Machine-learning estimates (not calculations)

1. amorphous Nb60Ni19H21 (at.%, 1.956 g/cc): ML-DFT (r2SCAN) (remark: a learned potential made the glass) DC dielectric constant 17.0
2. amorphous Si55Hf45 oxide: ML-DFT (r2SCAN) (remark: a learned potential made the glass) DC dielectric constant 8.3
3. amorphous (Al2O3)0.697(P2O5)0.138(SiO2)0.165: ML-DFT (r2SCAN) (remark: a learned potential made the glass) DC dielectric constant 6.92
4. amorphous Al64Si19Mg17 oxide: ML-DFT (r2SCAN) (remark: a learned potential made the glass) DC dielectric constant 7.8
5. amorphous In39Ga34Zn27 oxide: ML-DFT (r2SCAN) (remark: a learned potential made the glass) DC dielectric constant 13.9
6. amorphous (P2O5)0.361(SiO2)0.639: ML-DFT (r2SCAN) (remark: a learned potential made the glass) DC dielectric constant 4.43
7. amorphous (Nb2O5)0.546(Ta2O5)0.134(TeO2)0.168(ZnO)0.151: ML-DFT (r2SCAN) (remark: a learned potential made the glass) DC dielectric constant 22.7
8. amorphous Si59Na27P10Ba4 oxide: ML-DFT (r2SCAN) (remark: a learned potential made the glass) DC dielectric constant 5.43